Machine-learning estimates for materials that may not exist (not simulated directly).

Calculations on Ca2NbV3Pb2C6 in P-3m1 with ML-r2SCAN+rVV10 yield a density of states at the Fermi energy of 0.403 per eV per atom.
With ML-HSE06, we obtain for Tl4SeBr2 in I-42d an estimated lowest direct bandgap including spin-orbit interaction of 1.69 eV.
With ML-r2SCAN, we obtain for CoMn3W2 in R-3m, no. 166 a v_t of 3.32 km s⁻¹.
With ML-r2SCAN+rVV10, we obtain for ordered Ba0.25Sr0.25Ca0.5S in P21/c, no. 14 a F_vib(100 K) of 28.3 meV atom⁻¹.
Calculations on Ta5Ni13Pd2 in I4/mmm with ML-r2SCAN yield a density of states at the Fermi energy of 0.371 per eV per atom.
Calculations on Re2W5O22 in P-1, no. 2 (at 300 K) with ML-r2SCAN+U yield a median lifetime of heat-carrying phonons of 7.0 ps.
Calculations on C12H10CuBr2O6 in C2/c, no. 15 with ML-r2SCAN+rVV10 yield a linear pressure coefficient of E_g of -21 meV/GPa.
Calculations on ZrY3P4 in R-3m, no. 166 with ML-r2SCAN yield an elastic constant C12 of 50 GPa.
Calculations on the (10-11) face of In4Ba3O9 in R32, no. 155 (from the bulk band edges) with ML-r2SCAN yield an electron affinity χ of 2.86 eV.
Calculations on Cu3Sn2Ni8Fe2Ti5 in R-3m, no. 166 with ML-r2SCAN+rVV10 yield a FM stabilisation energy against the most favourable competing order of -8 meV per magnetic atom.
Calculations on ZnZr4Ga3 in P4/mmm with ML-r2SCAN yield an imaginary part of the dielectric constant due to interband transitions at 1.25 eV of 24.0.
Calculations on InCu5Sr in I-4m2, no. 119 with ML-r2SCAN yield an imaginary part of the dielectric constant due to interband transitions at 3 eV of 8.8.
Calculations on BiSnCuBa3 in P3m1, no. 156 with ML-r2SCAN yield an imaginary part of the dielectric constant due to interband transitions at 3 eV of 10.0.
With ML-r2SCAN, we obtain for Bi6Cu9Ga2Al4 in Imm2, no. 44 an average acoustic velocity of 2.11 km s⁻¹.
With ML-r2SCAN, we obtain for Cr10IrHg2 in Pbam, no. 55 an imaginary part of the dielectric constant due to interband transitions at 5 eV of 9.4.
Calculations on Mn3AuGa in Amm2 with ML-r2SCAN yield an imaginary part of the dielectric constant due to interband transitions at 5 eV of 7.76.
Calculations on CsBeI3 in C2/m with ML-r2SCAN+rVV10 shifted to the HSE06 gap yield an absorption coefficient at 589 nm from direct transitions of 0.0 per μm.
With ML-r2SCAN with HSE06 band edges, we obtain for the ScPd2Ga/AlGaN2(000-1) interface (remark: this method failed a lab check) a p-type SBH of 2.57 eV.
With ML-r2SCAN, we obtain for Li15Y6Ti4Ge25 in Cmcm a Young modulus of 121 GPa.
Calculations on Ga2Co2La in P4/nmm, no. 129 with ML-r2SCAN yield a minimum unscreened ħω_p over polarizations of 1.86 eV.
Calculations on MgCoF5 in Immm with ML-HSE06 yield a normal-incidence reflectivity from ε_∞ of 0.0427.
Calculations on YPt2Sn2 in I4/mmm with ML-r2SCAN yield an optical absorption per unit volume of a small spherical particle in water between 400 and 700 nm of 19.7 μm²/μm³.
Calculations on IrRh2V in Amm2, no. 38 with ML-r2SCAN yield a maximum plasma energy ħω_p of 5.20 eV.
Calculations on Mg(H2PO2)2 in C2/c with ML-r2SCAN+rVV10 yield a Poisson ratio (ν) of 0.283.